Estimates, from a fitted model

Columns: ML-estimated highest phonon frequency [cm⁻¹]; ML-estimated hardness [gigapascals]
MnY2CaO5: 680 6.7
Cs2SnBr0.91Cl5.09 [Fm-3m]: 313 0.72
CuBa2O2Cl2: 484 2.9
NaSF6: 817 1.0
NaSiNO [R3m]: 1086 7.3
Tl2MnGeS4: 408 1.1
Li7Cr5O2: 486 2.3
TmCoS3: 363 4.3
MnBr: 216 1.1
NaV(TiO3)2: 800 9
Fe2LuP3O12: 1213 9
FeN3O9: 1678 1.8
K2CF6: 1116 0.62
MnTl2F6: 583 1.5
MgF3: 572 3.4
RbLa2O3H: 1032 4.1